Estimated by a model fitted to DFT

1. BaO<sub>2</sub>(110) with an Ir(100) overlayer: ML-predicted r2SCAN+rVV10 (remark: this method failed a lab check: work of separation) work of separation 1.19 J/m²
2. Re(10-10) with a Ga(100) overlayer: ML-predicted r2SCAN+rVV10 work of separation 3.36 J/m²
3. R-3m KLuS2(10-14) on P-4m2 InGaAs2(112) [zincblende (110)]: ML-predicted r2SCAN+rVV10 work of separation 0.55 J/m²
4. cubic HfO<sub>2</sub>(110) with a Co<sub>2</sub>MnGe(110) overlayer: ML-predicted r2SCAN+rVV10 (remark: this method failed a lab check: work of separation) work of separation 1.73 J/m²
5. P42/mnm MoO2(100) on Pm-3m HoRh(110): ML-predicted r2SCAN+rVV10 work of separation 2.74 J/m²
6. ferroelectric orthorhombic ZrO<sub>2</sub>(100) with a MgTe<sub>2</sub>(100) overlayer: ML-predicted r2SCAN+rVV10 work of separation 0.79 J/m²
7. Rb<sub>2</sub>O(111) with a ZrN(100) overlayer: ML-predicted r2SCAN+rVV10 (remark: this method failed a lab check: work of separation) work of separation 0.37 J/m²
8. Bi<sub>2</sub>Se<sub>3</sub>(0001) with a CuAl(001) overlayer: ML-predicted r2SCAN+rVV10 (remark: this method failed a lab check: work of separation) work of separation 0.87 J/m²